Estimates for ideal, clean interfaces

surrogate r²SCAN+rVV10 gives the I4/mmm TiH₂ (101)/P4/mmm NbRu (110) interface a work of interfacial separation of 3.37 J m-2. surrogate r²SCAN+rVV10 predicts that Pnma MoO3(100) on R-3m Bi2Te2Se(0001) has a work of interfacial separation of 0.25 J m-2.